ML estimates for real and hypothetical materials (not first-principles results):

## SiAlYOx glass (Si:Al:Y = 44:32:24)
ML-DFT (r2SCAN) results
remark: a learned potential made the glass
formation energy: -3.2 eV atom⁻¹

## Si–As–Se glass (8 at.% Si, 53 at.% As and 39 at.% Se)
ML-r2SCAN+D3 results
remark: a learned potential made the glass
formation energy: 0.0 eV atom⁻¹

## amorphous As80La20 oxynitride with 17% N
ML-DFT (r2SCAN) results
remark: a learned potential made the glass
formation energy: -1.9 eV atom⁻¹

## AlMgScSiOx glass (Al:Mg:Sc:Si = 72:18:8:2)
ML-DFT (r2SCAN) results
remark: a learned potential made the glass
formation energy: -3.1 eV atom⁻¹

## Si-Al-O-N glass (cation ratio Si:Al = 59.5:40.5, N/(N+O) = 0.37)
ML-DFT (r2SCAN) results
remark: a learned potential made the glass
formation energy: -2.2 eV atom⁻¹

## amorphous As14Ge25Ga13S48
ML-r2SCAN+D3 results
remark: a learned potential made the glass
formation energy: -0.3 eV atom⁻¹

## amorphous Mg57As32Al11 oxide
ML-DFT (r2SCAN) results
remark: a learned potential made the glass
formation energy: -2.6 eV atom⁻¹

## Si-Mg-Ti-O-N glass (cation ratio Si:Mg:Ti = 84:9:7, N/(N+O) = 0.29)
ML-DFT (r2SCAN) results
remark: a learned potential made the glass
formation energy: -2.3 eV atom⁻¹

## LaSiYOx glass (La:Si:Y = 51:42:7)
ML-DFT (r2SCAN) results
remark: a learned potential made the glass
formation energy: -3.4 eV atom⁻¹

## Si–Sb–Te glass (23 at.% Si, 25 at.% Sb and 52 at.% Te)
ML-r2SCAN+D3 results
remark: a learned potential made the glass
formation energy: 0.0 eV atom⁻¹

## As–Se–S glass (30 at.% As, 36 at.% Se and 34 at.% S)
ML-r2SCAN+D3 results
remark: a learned potential made the glass
formation energy: 0.0 eV atom⁻¹

## Si–Sb–Se–S glass (15 at.% Si, 13 at.% Sb, 47 at.% Se and 25 at.% S)
ML-r2SCAN+D3 results
remark: a learned potential made the glass
formation energy: -0.3 eV atom⁻¹

## amorphous Sb17Ge22Si6Se55
ML-r2SCAN+D3 results
remark: a learned potential made the glass
formation energy: -0.2 eV atom⁻¹

## amorphous Si88Sc7Ti5 oxide
ML-DFT (r2SCAN) results
remark: a learned potential made the glass
formation energy: -3.0 eV atom⁻¹

## MgSiTiOx glass (Mg:Si:Ti = 48:34:18)
ML-DFT (r2SCAN) results
remark: a learned potential made the glass
formation energy: -3.0 eV atom⁻¹

## Si-Ta-O-N glass (cation ratio Si:Ta = 94:6, N/(N+O) = 0.17)
ML-DFT (r2SCAN) results
remark: a learned potential made the glass
formation energy: -2.5 eV atom⁻¹

## Ge–Si–As–Te–Se glass (24 at.% Ge, 17 at.% Si, 32 at.% As, 17 at.% Te and 10 at.% Se)
ML-r2SCAN+D3 results
remark: a learned potential made the glass
formation energy: 0.0 eV atom⁻¹

## Ge–S glass (13 at.% Ge and 87 at.% S)
ML-r2SCAN+D3 results
remark: a learned potential made the glass
formation energy: -0.1 eV atom⁻¹

## Si–Sb–Se glass (21 at.% Si, 8 at.% Sb and 71 at.% Se)
ML-r2SCAN+D3 results
remark: a learned potential made the glass
formation energy: -0.3 eV atom⁻¹

## amorphous Si88Ta12 oxynitride with 23% N
ML-DFT (r2SCAN) results
remark: a learned potential made the glass
formation energy: -2.4 eV atom⁻¹

## amorphous Ge32As24S44
ML-r2SCAN+D3 results
remark: a learned potential made the glass
formation energy: -0.1 eV atom⁻¹

## MgSiTiOx glass (Mg:Si:Ti = 51:44:5)
ML-DFT (r2SCAN) results
remark: a learned potential made the glass
formation energy: -2.9 eV atom⁻¹

## Mg-Si-Al-Ti-O-N glass (cation ratio Mg:Si:Al:Ti = 42:32:20:6, N/(N+O) = 0.23)
ML-DFT (r2SCAN) results
remark: a learned potential made the glass
formation energy: -2.5 eV atom⁻¹

## SiLaMgOx glass (Si:La:Mg = 49:30:21)
ML-DFT (r2SCAN) results
remark: a learned potential made the glass
formation energy: -3.2 eV atom⁻¹

## Ge–Se glass (47 at.% Ge and 53 at.% Se)
ML-r2SCAN+D3 results
remark: a learned potential made the glass
formation energy: -0.1 eV atom⁻¹

## SiTaAlYOx glass (Si:Ta:Al:Y = 39:37:15:9)
ML-DFT (r2SCAN) results
remark: a learned potential made the glass
formation energy: -3.0 eV atom⁻¹

## amorphous As29Te40Se31
ML-r2SCAN+D3 results
remark: a learned potential made the glass
formation energy: 0.1 eV atom⁻¹

## Ga–Ge–As–S glass (14 at.% Ga, 11 at.% Ge, 30 at.% As and 45 at.% S)
ML-r2SCAN+D3 results
remark: a learned potential made the glass
formation energy: -0.3 eV atom⁻¹

## Ga–Ge–As–Te glass (13 at.% Ga, 12 at.% Ge, 32 at.% As and 43 at.% Te)
ML-r2SCAN+D3 results
remark: a learned potential made the glass
formation energy: 0.0 eV atom⁻¹

## Ga–Al–As–Se glass (11 at.% Ga, 7 at.% Al, 23 at.% As and 59 at.% Se)
ML-r2SCAN+D3 results
remark: a learned potential made the glass
formation energy: -0.3 eV atom⁻¹

## As–Te–S glass (21 at.% As, 37 at.% Te and 42 at.% S)
ML-r2SCAN+D3 results
remark: a learned potential made the glass
formation energy: 0.0 eV atom⁻¹

## Y-Si-La-O-N glass (cation ratio Y:Si:La = 57:30:13, N/(N+O) = 0.19)
ML-DFT (r2SCAN) results
remark: a learned potential made the glass
formation energy: -3.1 eV atom⁻¹